Surrogate-model predictions for possibly hypothetical materials (not calculations).

Formula & Space group & Case & Theory & Surface energy per unit area [J m-2] \\
\hline
Rb2HfSe3 & P2/m & (010) surface & ML-r2SCAN+rVV10 & 0.33 \\
N3 Ni1 Ti2 V2 & Pmmn & (111)-oriented surface & ML-r2SCAN & 2.08 \\
Co1 Si2 Sn2 & P-4m2 & (001)-oriented surface & ML-r2SCAN & 0.51 \\
O2 Sr1 Zn1 & Pna21 & (110)-oriented surface & ML-r2SCAN+rVV10 & 0.98 \\
Co3 Te8 & R-3 & (01-12)-oriented surface & ML-r2SCAN+rVV10 & 0.67 \\
Sb1 Ta5 & Cmmm & (010)-oriented surface & ML-r2SCAN & 1.80 \\
Au1 P3 S4 Y8 & R-3m & (0001)-oriented surface & ML-LDA & 1.36 \\
Au1 C2 Sc3 & P63/mmc & (10-10)-oriented surface & ML-r2SCAN & 1.30 \\